Machine-learning estimates, not calculations

At the ML-r²SCAN level, Na migration by the interstitial mechanism in ZrO2 in P21/c (monoclinic, charge +1) shows a migration barrier of 2.33 eV.
At the ML-HSE level, Ag on C's site next to interstitial N in 3C-SiC in F-43m (remark: shallow levels aren't counted) shows a (0/-) charge transition level above the VBM of 1.4 eV.
According to ML-HSE, the C–Re complex (CO–ReHf) in monoclinic HfO₂ in P2₁/c, #14 has a binding energy (C_O[-] + Re_Hf[+] -> (C_O–Re_Hf)[0], positive means attraction) of 2.3 eV.
According to ML-HSE, the C–Te complex (CO–TeO) in alpha-Al₂O₃ in R3̄c, #167 has a binding energy (C_O[2+] + Te_O[0] -> (C_O–Te_O)[2+], positive means attraction) of 2.61 eV.
At the ML-estimated HSE level, the Mo–Na complex (MoGa–NaGa) in alpha-GaN (remark: shallow levels aren't counted) shows a (2+/+) charge transition level above the VBM of 0.29 eV.